compound	symmetry	system	theory	remark	result
MgMoO4	P2/c	Nb on Mo's site	ML-HSE06	further charges may be stable	transition level above valence band (0/-1) 1.04 eV
PbF2 (111) on a RbNdS2 (0001) substrate	-	-	ML-r2SCAN+rVV10 with HSE06 band edges	4f levels left out	valence offset (film less substrate) -4.16 eV
TlCsGe2Te3	P2_13, #198	missing germanium atom	ML-HSE06	further charges may be stable	transition level above valence band (0/-1) 0.67 eV
CoIn3V2Al3Sr	P312, #149	-	ML-r2SCAN	-	estimated band gap 0.00 eV
TaScYb2O6	P2_1/c, #14	-	ML-r2SCANh	-	formation energy -3.51 eV per atom
Sc0.37Ta0.35Al0.28O1.85 glass	-	-	an ML model of a learned potential	-	density 5.33 g/cm³
TiNbN2	Pmmn	(001) surface	ML-r2SCAN	-	work function 2.97 eV
K3RbCs4Br8	R-3m, #166	-	ML-r2SCAN+rVV10	-	electron effective mass 0.38 electron masses
hexagonal CdS (11-20) on a BaTe (100) substrate	-	-	ML-r2SCAN+rVV10 with HSE06 band edges	-	valence offset (film less substrate) -0.86 eV
NaTa0.25Sb0.75O3/KNbO3 on KTaO3(001)	-	-	an ML model of a dielectric-dependent hybrid + SOC	this method failed a lab check	electron barrier from the first layer into the second -0.27 eV
Cr(110) on Ga-ended Ti2GaC(0001) (211 MAX structure)	-	-	ML-r2SCAN+rVV10	this method failed a lab check	work of separation 3.63 J/m²
interface between ZrMo2 and diamond (110)	-	-	ML-r2SCAN with HSE06 band edges	this method failed a lab check	electron barrier 4.27 eV